Estimated by a model fitted to DFT

Task: estimate the ML-estimated HSE06 result for an indium dopant on a hafnium site adjacent to an oxygen interstitial in baddeleyite-type HfO2 (remark: shallow levels aren't counted).
Answer: trap level E_t − E_v (-/0) 1.29 eV